Q: What does ML-r2SCAN+rVV10 give for NdGaSe₂ (No. 11)?
A: The mean lattice thermal conductivity with one isotope of each element at 300 K by the Boltzmann equation in r2SCAN is 1.61 W/(m K).

Q: What does ML-DFT-r2SCAN give for KIrZnH6 (P312) (temperature: 300)?
A: The mean lattice thermal conductivity with one isotope of each element at 300 K by the Boltzmann equation in r2SCAN is 3.7 W/(m K).

Task: estimate the ML-DFT-r2SCAN result for Ba₂GaGeP (No. 11).
Answer: mean lattice thermal conductivity with one isotope of each element at 300 K by the Boltzmann equation in r2SCAN 1.93 W/(m K)

Q: What does ML-r2SCAN+rVV10 give for Tl2LaAcS4 (P2/m) (at 300 K)?
A: The isotopically pure lattice thermal conductivity is 1.12 W/(m K).

Task: estimate the ML-DFT-r2SCAN result for Tm₃ZnSnO₆F₃ (No. 15) (temp. 300 K).
Answer: isotopically pure lattice thermal conductivity 3.05 W/(m K)

Q: What does ML-DFT-r2SCAN give for La8Pd9Se12 (I-42d) (at 300 K)?
A: The isotopically pure lattice thermal conductivity is 0.62 W/(m K).

Q: What does ML-DFT-r2SCAN give for K₂AlAgBi₂O₆ (No. 67) (temp. 300 K)?
A: The isotopically pure lattice thermal conductivity is 1.73 W/(m K).

Task: estimate the ML-DFT-r2SCAN result for B₃O₃P (No. 166) (temperature: 300).
Answer: mean lattice thermal conductivity with one isotope of each element at 300 K by the Boltzmann equation in r2SCAN 22.4 W/(m K)

Q: What does ML-DFT-r2SCAN give for CdMgO₂ (No. 33) (temp. 300 K)?
A: The isotopically pure lattice thermal conductivity is 11.1 W/(m K).

Task: estimate the ML-DFT-r2SCAN result for Nb₂MoO₆ (No. 13) (temp. 300 K).
Answer: isotopically pure lattice thermal conductivity 9.7 W/(m K)

Task: estimate the ML-r2SCAN+rVV10 result for AgMg₂InSe₄ (No. 121).
Answer: mean lattice thermal conductivity with one isotope of each element at 300 K by the Boltzmann equation in r2SCAN 2.20 W/(m K)

Task: estimate the ML-DFT-r2SCAN result for ZnHf₂Zr₃Ru₂O₁₆ (No. 1) (temperature: 300).
Answer: mean lattice thermal conductivity with one isotope of each element at 300 K by the Boltzmann equation in r2SCAN 3.6 W/(m K)

Q: What does ML-DFT-r2SCAN give for AgInSeS (C2/m) (at 300 K)?
A: The isotopically pure lattice thermal conductivity is 0.61 W/(m K).

Q: What does ML-r2SCAN+rVV10 give for Ba₂Ga₂SbAuSe₇ (No. 4) (temperature: 300)?
A: The mean lattice thermal conductivity with one isotope of each element at 300 K by the Boltzmann equation in r2SCAN is 0.45 W/(m K).

Task: estimate the ML-DFT-r2SCAN result for KNaLi₂₂P₈ (No. 4) (temp. 300 K).
Answer: isotopically pure lattice thermal conductivity 1.46 W/(m K)

Task: estimate the ML-r2SCAN+rVV10 result for CaCdSiS₄ (No. 40) (temperature: 300).
Answer: mean lattice thermal conductivity with one isotope of each element at 300 K by the Boltzmann equation in r2SCAN 1.12 W/(m K)

Task: estimate the ML-DFT-r2SCAN result for Na₂SnTeS₂ (No. 60) (temp. 300 K).
Answer: isotopically pure lattice thermal conductivity 0.73 W/(m K)

Task: estimate the ML-r2SCAN+rVV10 result for Sc3AsS3 (P63/m) (at 300 K).
Answer: isotopically pure lattice thermal conductivity 4.8 W/(m K)

Task: estimate the ML-DFT-r2SCAN result for Sr₂NiCoO₂Se₂ (No. 156) (temp. 300 K).
Answer: isotopically pure lattice thermal conductivity 4.9 W/(m K)

Task: estimate the ML-DFT-r2SCAN result for CaZn₁₄C₇F₅₈ (No. 3) (temp. 300 K).
Answer: isotopically pure lattice thermal conductivity 1.08 W/(m K)

Task: estimate the ML-DFT-r2SCAN result for Y₇WSi₈O₂₈ (No. 1).
Answer: mean lattice thermal conductivity with one isotope of each element at 300 K by the Boltzmann equation in r2SCAN 4.5 W/(m K)

Q: What does ML-r2SCAN+U give for InWO₄ (No. 65) (temp. 300 K)?
A: The isotopically pure lattice thermal conductivity is 26.3 W/(m K).

Task: estimate the ML-r2SCAN+rVV10 result for AgUBr₆ (No. 162) (temp. 300 K).
Answer: isotopically pure lattice thermal conductivity 0.53 W/(m K)

Q: What does ML-DFT-r2SCAN give for CsAlAs₂Se₅ (No. 1)?
A: The mean lattice thermal conductivity with one isotope of each element at 300 K by the Boltzmann equation in r2SCAN is 0.47 W/(m K).

Task: estimate the ML-DFT-r2SCAN result for Nb₂VPO₁₀ (No. 85) (temp. 300 K).
Answer: isotopically pure lattice thermal conductivity 6.3 W/(m K)

Q: What does ML-r2SCAN+rVV10 give for SrI₂ (No. 189) (temp. 300 K)?
A: The isotopically pure lattice thermal conductivity is 0.48 W/(m K).

Q: What does ML-r2SCAN+rVV10 give for LiYMgTe₃ (No. 75) (temp. 300 K)?
A: The isotopically pure lattice thermal conductivity is 2.16 W/(m K).

Q: What does ML-DFT-r2SCAN give for Ca₄As₂Se (No. 1) (temp. 300 K)?
A: The isotopically pure lattice thermal conductivity is 1.54 W/(m K).

Task: estimate the ML-r2SCAN+U result for Bi₂Sc₄O₉ (No. 1) (temp. 300 K).
Answer: isotopically pure lattice thermal conductivity 2.71 W/(m K)

Q: What does ML-r2SCAN+rVV10 give for Ba3CaMg4Se8 (R-3m) (at 300 K)?
A: The isotopically pure lattice thermal conductivity is 1.53 W/(m K).

Task: estimate the ML-r2SCAN+rVV10 result for CsRb(SeH)₂ (No. 6) (temp. 300 K).
Answer: isotopically pure lattice thermal conductivity 0.53 W/(m K)

Task: estimate the ML-DFT-r2SCAN result for Cu₂InGaSe₄ (No. 2) (temp. 300 K).
Answer: isotopically pure lattice thermal conductivity 4.8 W/(m K)